CaIr gate on amorphous HfO₂, with 7 O/nm² at the interface / ML-DFT (r2SCAN) (remark: a learned potential made the glass; this method failed a lab check) / eWF: 3.74 eV
crystalline RuTa gate on amorphous HfSiO₄ / ML-DFT (r2SCAN) (remark: a learned potential made the glass; this method failed a lab check) / eWF: 4.36 eV
AuIr on amorphous SiO2 / ML-DFT (r2SCAN) (remark: a learned potential made the glass; this method failed a lab check) / eWF: 4.77 eV
Ni3Ag on amorphous Al2O3 / ML-DFT (r2SCAN) (remark: a learned potential made the glass; this method failed a lab check) / eWF: 4.23 eV
Fe₃Mo gate on amorphous Al₂O₃, with 7 O/nm² at the interface / ML-DFT (r2SCAN) (remark: a learned potential made the glass; this method failed a lab check) / eWF: 5.29 eV
crystalline Ta₃AgN₄ gate on amorphous ZrO₂, with 4.5 O/nm² at the interface / ML-DFT (r2SCAN) (remark: a learned potential made the glass; this method failed a lab check) / eWF: 4.50 eV
largely disordered BeIr gate on amorphous Al₂O₃ / ML-DFT (r2SCAN) (remark: a learned potential made the glass; this method failed a lab check) / eWF: 4.58 eV
Sb₃W gate on amorphous SiO₂ / ML-DFT (r2SCAN) (remark: a learned potential made the glass; this method failed a lab check) / eWF: 4.45 eV
largely disordered NiPb gate on amorphous HfO₂ / ML-DFT (r2SCAN) (remark: a learned potential made the glass; this method failed a lab check) / eWF: 4.18 eV
Be₃Co gate on amorphous SiO₂ / ML-DFT (r2SCAN) (remark: a learned potential made the glass; this method failed a lab check) / eWF: 3.83 eV
Ru₃Ag gate on amorphous ZrO₂, with 7 O/nm² at the interface / ML-DFT (r2SCAN) (remark: a learned potential made the glass; this method failed a lab check) / eWF: 5.35 eV
largely disordered Ba3Rh on amorphous Al2O3 / ML-DFT (r2SCAN) (remark: a learned potential made the glass; this method failed a lab check) / eWF: 3.13 eV
PdSi gate on amorphous ZrO₂ / ML-DFT (r2SCAN) (remark: a learned potential made the glass; this method failed a lab check) / eWF: 4.06 eV
NbCr gate on amorphous HfO₂ / ML-DFT (r2SCAN) (remark: a learned potential made the glass; this method failed a lab check) / eWF: 3.74 eV
crystalline NiC gate on amorphous ZrO₂, with 4.5 O/nm² at the interface / ML-DFT (r2SCAN) (remark: a learned potential made the glass; this method failed a lab check) / eWF: 4.37 eV
crystalline HfAlN₂ gate on amorphous HfO₂, with 7 O/nm² at the interface / ML-DFT (r2SCAN) (remark: a learned potential made the glass; this method failed a lab check) / eWF: 4.34 eV